Estimated by a model fitted to DFT

[surrogate HSE06] beta-Ga2O3 (C2/m), Nb occupying one Ga site and Fe on the Ga sublattice side by side: defect-pair binding energy for Fe_Ga(0) + Nb_Ga(+1) → Fe_Ga–Nb_Ga(+1) = 0.25 eV
[ML-predicted HSE06] wurtzite ZnO (P63mc), extra Zn atom between lattice sites paired with Ni at an interstitial site at nearest-neighbour distance: binding energy (positive if they attract) (Ni_i(+2) + Zn_i(+2) → Ni_i–Zn_i(+4)) = -1.63 eV
[ML-HSE06] alpha-Al2O3 (R-3c), first-neighbour pair formed by one Li atom in an interstitial position and an interstitial O atom: binding energy in the neutral charge state = 4.4 eV
[surrogate HSE06] wurtzite GaN, substitutional aluminum on the gallium sublattice paired with arsenic in place of one gallium atom: equilibrium binding energy at the valence band's top = -0.03 eV